# Neural-network predictions for known or invented materials (not simulated directly)

| Crystal | Symmetry | Case | Theory | Lattice thermal conductivity along the c axis [W m⁻¹ K⁻¹] |
|---|---|---|---|---|
| Sc6ZnNa2O11 | C2/c | at 300 K | ML-DFT (r2SCAN) | 2.89 |